Estimates from a network trained on simulations for possibly hypothetical materials (not calculations).

We ran ML-DD-RSH-CAM on an Y dopant on a Sm site (Y$_{Sm}$) in Cs$_{2}$Sm$_{2}$Cd$_{5}$Te$_{8}$S [C2/c] (remark: further charges may be stable; 4f levels left out) and found that its (0/−1) defect level above the top of the valence band is 2.4 eV.
When a N dopant on a Se site (N$_{Se}$) in VSe(AsSe$_{4}$) [P2$_{1}$2$_{1}$2$_{1}$] is calculated with ML-r2SCAN with HSE06 band edges (remark: further charges may be stable), the (0/−1) defect level above the top of the valence band is 0.8 eV.
We ran ML-DD-RSH-CAM on a Br dopant on a Se site (Br$_{Se}$) in GeIrSe [P2$_{1}$] (remark: further charges may be stable) and found that its (0/−1) defect level above the top of the valence band is 0.8 eV.
We ran ML-r2SCAN with HSE06 band edges on an O dopant on a N site (O$_{N}$) in Sr$_{5}$Ge$_{2}$N$_{6}$ [C2/c] (remark: further charges may be stable) and found that its (0/−1) defect level above the top of the valence band is 2.3 eV.
When a Hf dopant on a Ge site (Hf$_{Ge}$) in γ-Ca$_{2}$GeO$_{4}$ is calculated with ML-r2SCAN with HSE06 band edges (remark: further charges may be stable), the (0/−1) defect level above the top of the valence band is 5.6 eV.
When a C dopant on an O site (C$_{O}$) in La$_{2}$ZnZrO$_{6}$ [R3] is calculated with ML-DD-RSH-CAM (remark: further charges may be stable), the (0/−1) defect level above the top of the valence band is 3.7 eV.
When a Sn antisite on the Sb site (Sn$_{Sb}$) in MnSnSb$_{2}$ [I$\bar{4}$2d] is calculated with ML-r2SCAN+rVV10 with HSE06 band edges (remark: further charges may be stable), the (0/−1) defect level above the top of the valence band is 0.2 eV.
When a Li dopant on a Mg site (Li$_{Mg}$) in Cu$_{2}$MgGeTe$_{4}$ [I$\bar{4}$2m] is calculated with ML-HSE (remark: further charges may be stable), the (0/−1) defect level above the top of the valence band is 0.0 eV.